Estimates, from a fitted model

Columns: ML-estimated Young's modulus [gigapascals]; ML-estimated thermal conductivity [W/m·K]; ML-estimated melting point T_m [K]
BaCd4P10O30: 82 2.22 1238
Sn0.97In0.03Te: 58 3.16 1006
OsCo9: 242 37.8 1625
LaNi2P0.2Ge1.8: 123 13.1 1615
GaPtBN: 192 20.0 1309
Pt5Sb22: 100 3.10 1028
Ba0.92Ni4P3.6Sn8.4: 117 19.4 1108
Fmmm Li2HfBa3Se6: 56 0.86 1622